Task: estimate the ML-DFT-PBEsol result for the AuAs (130) surface (space group Cmcm, #63).
Answer: surface energy γ 0.46 J m⁻²

Q: What does ML-DFT-PBEsol give for the (001) surface of Ba3CaSi2 (space group P21/m)?
A: The surface energy γ is 0.49 J m⁻².

Task: estimate the ML-DFT-r2SCAN result for the Cu2RhO2F (11-1) surface (space group C2/m, #12).
Answer: surface energy γ 0.77 J m⁻²

Q: What does ML-r2SCAN+rVV10 give for the Rb2KTe3 (100) surface (space group Pbam, #55)?
A: The surface energy γ is 0.30 J m⁻².

Task: estimate the ML-DFT-r2SCAN result for the La8Y3MnAl12 (11-22) surface (space group P63/mmc, #194).
Answer: surface energy γ 1.14 J m⁻²

Q: What does ML-r2SCAN+rVV10 give for the (103) surface of InGe2As (space group I-42d)?
A: The surface energy γ is 0.84 J m⁻².

Q: What does ML-DFT-r2SCAN give for the CsTi2ZrSbTe3 (116) surface (space group Pmma, #51)?
A: The surface energy γ is 0.43 J m⁻².

Task: estimate the ML-r2SCAN+rVV10 result for the titanium(III) sulfide (131) surface (space group C2/m, #12).
Answer: surface energy γ 0.69 J m⁻²